ML-r2SCAN+rVV10 predicts that Mn3Sn2CO9 in P2/m has a Debye temperature from the mean lattice vibrational frequency of 785 K. ML-r2SCAN gives monoclinic BaSnAs₂ in No. 15 a Debye temperature from the mean lattice vibrational frequency of 229 K. ML-r2SCAN+rVV10 gives BaSiAs2 in I-42d a Debye temperature from the mean lattice vibrational frequency of 331 K. ML-r2SCAN predicts that monoclinic C₁₀H₁₃N₅OS in No. 5 has a Debye temperature from the mean lattice vibrational frequency of 2153 K.